Estimates for ideal, clean interfaces

Pnma BaCO₃(001) on a R-3m NiCl₂(0001) substrate by ML-estimated r²SCAN+rVV10 => work of separation 0.31 J m-2
ZnWO₄(010) (wolframite structure)–Pb(001) interface by ML-estimated r²SCAN+rVV10 (remark: this method failed a lab check: a work of adhesion's change between two substrates) => work of separation 0.43 J m-2
Pnma SrRuO3(010) on Pm-3m LaMg(100) by ML-estimated r²SCAN+rVV10 => work of separation 5.74 J m-2
P4/mbm Ta₃B₂(110) on a Pnma GeS(100) substrate by ML-estimated r²SCAN+rVV10 (remark: this method failed a lab check: work of separation) => work of separation 2.95 J m-2
P6/mmm LaGa₂(0001) on a Cmce FeSi₂(110) substrate by ML-estimated r²SCAN+rVV10 (remark: this method failed a lab check: work of separation) => work of separation 2.74 J m-2
I4/mcm Ir₃Si(001) on an I4/mmm Ca₄Sb₂O(001) substrate by ML-estimated r²SCAN+rVV10 (remark: this method failed a lab check: work of separation) => work of separation 2.18 J m-2
P6₃/mmc Zn(0001) on an I4/mcm Zr₂Si(101) substrate by ML-estimated r²SCAN+rVV10 => work of separation 2.69 J m-2
Fm-3m GeTe(110) on an Im-3 IrAs₃(110) substrate by ML-estimated r²SCAN+rVV10 => work of separation 1.31 J m-2
Im-3m Li(110) on a Cmcm CsCuO(010) substrate by ML-estimated r²SCAN+rVV10 (remark: this method failed a lab check: work of separation) => work of separation 0.63 J m-2
C2/m CuAl(11-2) on a P-3m1 CaCd₂Sb₂(01-11) substrate by ML-estimated r²SCAN+rVV10 (remark: this method failed a lab check: work of separation) => work of separation 1.28 J m-2
P4/mbm Hf₃Si₂(100) on a P3₁21 Te(10-10) substrate by ML-estimated r²SCAN+rVV10 (remark: this method failed a lab check: work of separation) => work of separation 2.82 J m-2
I4/mmm Pa(101) on an I4/mcm RbN₃(001) substrate by ML-estimated r²SCAN+rVV10 (remark: this method failed a lab check: work of separation) => work of separation 2.74 J m-2
P2₁2₁2₁ Ag₂GeO₃(011) on a Pm-3m RbCaF₃(110) substrate by ML-estimated r²SCAN+rVV10 => work of separation 0.87 J m-2
Fd-3m LaRu₂(111) on a Fm-3m Na₂Se(110) substrate by ML-estimated r²SCAN+rVV10 (remark: this method failed a lab check: work of separation) => work of separation 0.99 J m-2
Fm-3m LaMg₃(100) on an I4/mmm Pt₂Si(100) substrate by ML-estimated r²SCAN+rVV10 => work of separation 3 J m-2
P-6m2 ZrTe(10-11) on a Cmc2₁ K₂Se₃(100) substrate by ML-estimated r²SCAN+rVV10 (remark: this method failed a lab check: work of separation) => work of separation 2.56 J m-2
Nb(110) on SiC(110) (zinc blende structure) by ML-estimated r²SCAN+rVV10 (remark: this method failed its lab check) => work of separation 3.94 J m-2
Im-3m Fe(100) on a Fd-3m LuIr₂(100) substrate by ML-estimated r²SCAN+rVV10 => work of separation 3.54 J m-2
K(110) on ZrSi(111) (FeB structure) by ML-estimated r²SCAN+rVV10 (remark: this method has passed no lab check, and failed one on pairs that react) => work of separation 0.93 J m-2
Pnma CaZrO3(100) on Pnma Sb2Se3(100) by ML-estimated r²SCAN+rVV10 => work of separation 0.59 J m-2
Fm-3m Li₂Se(110) on a P4/nmm BaHBr(001) substrate by ML-estimated r²SCAN+rVV10 => work of separation 0.23 J m-2
Pnma ZrPtGe(101) on a P6₃/mmc NbSe₂(0001) substrate by ML-estimated r²SCAN+rVV10 => work of separation 1.48 J m-2
Pm-3m TmTl(111) on a Fm-3m Ar(110) substrate by ML-estimated r²SCAN+rVV10 (remark: this method failed a lab check: work of separation) => work of separation 0.23 J m-2
Fd-3m ZnAl2S4(110) on Fd-3m C(110) by ML-estimated r²SCAN+rVV10 => work of separation 1.17 J m-2
Sn(100) on HfSi(111) (FeB structure) by ML-estimated r²SCAN+rVV10 (remark: this method has passed no lab check, and failed one on pairs that react) => work of separation 1.62 J m-2
Fd-3m ZrW₂(100) on a Fd-3m LaRh₂(100) substrate by ML-estimated r²SCAN+rVV10 => work of separation 5.34 J m-2
Pm-3m PrCd(100) on a Pbcn W₂C(010) substrate by ML-estimated r²SCAN+rVV10 => work of separation 3.74 J m-2
Pnma NiSi(001) on P4/mmm FePd(101) by ML-estimated r²SCAN+rVV10 => work of separation 3.32 J m-2
Fm-3m Pd(110) on a R-3m CuCrO₂(1-102) substrate by ML-estimated r²SCAN+rVV10 (remark: this method failed a lab check: work of separation) => work of separation 1.85 J m-2
C2/c BiVO4(010) on R-3c Cr2O3(01-12) by ML-estimated r²SCAN+rVV10 => work of separation 1.78 J m-2
Fm-3m Au(111) on a P4₂/mnm GeO₂(101) substrate by ML-estimated r²SCAN+rVV10 (remark: this method failed a lab check: work of separation) => work of separation 0.74 J m-2
Pm-3m ThRh₃(110) on a Fm-3m LaP(100) substrate by ML-estimated r²SCAN+rVV10 (remark: this method failed a lab check: work of separation) => work of separation 3.08 J m-2